Estimates for ideal, clean interfaces

the SnS<sub>2</sub>(0001) (P-3m1)/SnO(001) (P4/nmm) interface was studied in ML-r²SCAN+rVV10, where its work per unit area to separate the interface into two free surfaces equals 0.25 J m-2.
the AgCd<sub>2</sub>GaS<sub>4</sub>(110) (Pmn2<sub>1</sub>)/CaO(100) (Fm-3m) interface was studied in ML-r²SCAN+rVV10, where its work per unit area to separate the interface into two free surfaces equals 0.48 J m-2.
Within ML-r²SCAN+rVV10, the Ni(001)/Ta<sub>2</sub>O<sub>5</sub>(100) interface (remark: this method failed a lab check: a work of adhesion's change between two substrates) is found to have a reversible work per unit area to separate the interface into two free surfaces of 1.44 J m-2.
the Pt<sub>2</sub>Ge(10-11) (P-62m)/Ag<sub>3</sub>PS<sub>4</sub>(100) (Pmn2<sub>1</sub>) interface was studied in ML-r²SCAN+rVV10 (remark: this method failed a lab check: work of separation), where its work per unit area to separate the interface into two free surfaces equals 1.37 J m-2.
Within ML-r²SCAN+rVV10, the Cu<sub>2</sub>GeTe<sub>3</sub>(010) (Imm2)/Rb<sub>2</sub>HgO<sub>2</sub>(001) (I4/mmm) interface (remark: this method failed a lab check: work of separation) is found to have a work per unit area to separate the interface into two free surfaces of 0.22 J m-2.
the HoTl(100) (Pm-3m)/Zr<sub>5</sub>Te<sub>4</sub>(100) (I4/m) interface was studied in ML-r²SCAN+rVV10, where its work per unit area to separate the interface into two free surfaces equals 1.64 J m-2.
the Bi<sub>4</sub>Se<sub>3</sub>(0001) (R-3m)/InP(111)B (F-43m) interface was studied in ML-r²SCAN+rVV10 (remark: this method failed a lab check: work of separation), where its work per unit area to separate the interface into two free surfaces equals 0.44 J m-2.
the Sn(100)/HfGeO<sub>4</sub>(112) interface was studied in ML-r²SCAN+rVV10 (remark: this method failed a lab check: a work of adhesion's change between two substrates), where its reversible work per unit area to separate the interface into two free surfaces equals 1.09 J m-2.
the HfMo<sub>2</sub>(111) (Fd-3m)/VIr<sub>3</sub>(110) (Pm-3m) interface was studied in ML-r²SCAN+rVV10, where its work per unit area to separate the interface into two free surfaces equals 5.94 J m-2.
Fm-3m CaS(100) on P42/mnm MnF2(100) was studied in ML-r²SCAN+rVV10, where its work per unit area to separate the interface into two free surfaces equals 0.62 J m-2.
the Mo(110)/HfSi<sub>2</sub>(111) interface was studied in ML-r²SCAN+rVV10 (remark: this method has passed no lab check, and failed one on pairs that react), where its reversible work per unit area to separate the interface into two free surfaces equals 4.26 J m-2.
Within ML-r²SCAN+rVV10, Amm2 BaTiO3(100) on I-42d MgGeP2(001) is found to have a work per unit area to separate the interface into two free surfaces of 1.14 J m-2.
the Cu(111)/bixbyite-type In<sub>2</sub>O<sub>3</sub>(110) interface was studied in ML-r²SCAN+rVV10 (remark: this method failed a lab check: a work of adhesion's change between two substrates), where its reversible work per unit area to separate the interface into two free surfaces equals 1.68 J m-2.
Within ML-r²SCAN+rVV10, the Ti<sub>3</sub>B<sub>4</sub>(001) (Immm)/Zr<sub>3</sub>AlN(021) (Cmcm) interface is found to have a work per unit area to separate the interface into two free surfaces of 3.18 J m-2.
I4/mmm MoSi2(001) on Cmcm CaTi2O4(021) was studied in ML-r²SCAN+rVV10, where its work per unit area to separate the interface into two free surfaces equals 3.06 J m-2.
Within ML-r²SCAN+rVV10, the Fe(110)/rutile-type TiO<sub>2</sub>(101) interface (remark: this method failed a lab check: a work of adhesion's change between two substrates) is found to have a reversible work per unit area to separate the interface into two free surfaces of 1.97 J m-2.
Within ML-r²SCAN+rVV10, the Rh<sub>2</sub>P(111) (Fm-3m)/KZnF<sub>3</sub>(100) (Pm-3m) interface (remark: this method failed a lab check: work of separation) is found to have a work per unit area to separate the interface into two free surfaces of 0.79 J m-2.
Ir(001) on B-ended TaB2(0001) (aluminium diboride structure) was studied in ML-r²SCAN+rVV10 (remark: this method has passed no lab check, and failed one on pairs that react), where its reversible work per unit area to separate the interface into two free surfaces equals 4.86 J m-2.
the CuAlS<sub>2</sub>(110) (I-42d)/Ca<sub>3</sub>SiO(001) (Pnma) interface was studied in ML-r²SCAN+rVV10, where its work per unit area to separate the interface into two free surfaces equals 1.28 J m-2.
Within ML-r²SCAN+rVV10, the Mg(0001) (P6<sub>3</sub>/mmc)/Ba<sub>3</sub>SnO(100) (Pm-3m) interface is found to have a work per unit area to separate the interface into two free surfaces of 0.99 J m-2.
P4/nmm ZrSiS(001) on P6/mmm ThNi2(10-11) was studied in ML-r²SCAN+rVV10, where its work per unit area to separate the interface into two free surfaces equals 1.71 J m-2.
Sr(111) on Sc2Si2O7(110) (thortveitite structure) was studied in ML-r²SCAN+rVV10 (remark: this method failed a lab check: a work of adhesion's change between two substrates), where its reversible work per unit area to separate the interface into two free surfaces equals 0.78 J m-2.
Within ML-r²SCAN+rVV10, the W(110) (Im-3m)/RuS<sub>2</sub>(100) (Pa-3) interface (remark: this method failed a lab check: work of separation) is found to have a work per unit area to separate the interface into two free surfaces of 3.24 J m-2.
the SrO(100) (Fm-3m)/Sr<sub>3</sub>Sn<sub>2</sub>O<sub>7</sub>(100) (Cmcm) interface was studied in ML-r²SCAN+rVV10, where its work per unit area to separate the interface into two free surfaces equals 0.62 J m-2.
Within ML-r²SCAN+rVV10, Fm-3m Co2MnSn(110) on P42/mnm GeO2(100) (remark: this method failed a lab check: work of separation) is found to have a work per unit area to separate the interface into two free surfaces of 1.47 J m-2.
the LiPd(10-10) (P-6m2)/Ti<sub>6</sub>O(0001) (P-31c) interface was studied in ML-r²SCAN+rVV10, where its work per unit area to separate the interface into two free surfaces equals 4.17 J m-2.
the MnO(100) (Fm-3m)/ZnSe<sub>2</sub>(100) (Pa-3) interface was studied in ML-r²SCAN+rVV10, where its work per unit area to separate the interface into two free surfaces equals 0.67 J m-2.
the YB<sub>2</sub>(11-20) (P6/mmm)/Na<sub>2</sub>O(110) (Fm-3m) interface was studied in ML-r²SCAN+rVV10 (remark: this method failed a lab check: work of separation), where its work per unit area to separate the interface into two free surfaces equals 2.15 J m-2.
the CaZrO<sub>3</sub>(001) (Pnma)/Mg<sub>2</sub>GeO<sub>4</sub>(110) (Fd-3m) interface was studied in ML-r²SCAN+rVV10, where its work per unit area to separate the interface into two free surfaces equals 2.99 J m-2.
the V<sub>3</sub>Si(111) (Pm-3n)/Be(0001) (P6<sub>3</sub>/mmc) interface was studied in ML-r²SCAN+rVV10, where its work per unit area to separate the interface into two free surfaces equals 3.62 J m-2.
the TlI(001) (Cmcm)/LiZnP(110) (F-43m) interface was studied in ML-r²SCAN+rVV10, where its work per unit area to separate the interface into two free surfaces equals 0.58 J m-2.
Within ML-r²SCAN+rVV10, the CuBS<sub>2</sub>(101) (I-42d)/HfO<sub>2</sub>(010) (Pbca) interface is found to have a work per unit area to separate the interface into two free surfaces of 1.44 J m-2.